# ML estimates for materials that may not exist

Fm-3m K2SiF6(111) on Fd-3m Ge(111), fit 3 by ML-r²SCAN+rVV10 (remark: this method failed a lab check) → work of separation W_sep 0.21 J/m²
TlAl3(BO3)4 (C2/c, no. 15) by ML-r²SCAN+rVV10 → electron effective mass m* 0.74 m_0
glassy Se75Sb22Si3 by ML-DFT-HSE06 (remark: a learned potential made the glass) → predicted bandgap energy with band tails omitted 1.54 eV
Pa-3 PdAs2(100) on Pna21 MgSiN2(010) by ML-r²SCAN+rVV10 with HSE06 band edges (remark: this method failed a lab check) → Ec − EF at the interface 3.04 eV
ordered Ba0.125Sr0.875Sn0.5Ge0.5N2 (Pmn21, no. 31) by ML-DFT-r2SCAN → electron effective mass m* 0.29 m_0
PuFe4Sn4P6O24 (C2/c) by ML-DFT-HSE06 → predicted electronic band gap 2.03 eV
Zr5Al2W3 (P1, no. 1) by ML-DFT-PBEsol → room-temperature resistivity 125 uOhm cm
Cu(111) on NbC(001) (rock salt structure) by ML-r²SCAN+rVV10 (remark: this method failed a lab check) → work of separation W_sep 2.38 J/m²
Tm2Ge2O7 (C2/m, no. 12) by ML-DFT-r2SCAN (remark: 4f levels left out) → predicted electronic band gap 4.68 eV
InAs0.75P0.25/AlAs0.75Sb0.25 on InP(001) by ML-HSE06 + spin-orbit coupling (remark: this method failed a lab check) → barrier height for holes going from InAs0.75P0.25 to AlAs0.75Sb0.25 0.17 eV
CaDyHfAlO6 (Pbca, no. 61), at 300 K by ML-DFT-r2SCAN → κL (isotopically pure) 4.3 W/(m K)
RaSr2(PO4)2 (R-3m, no. 166) by ML-DFT-r2SCAN → effective hole mass 3.9 m_0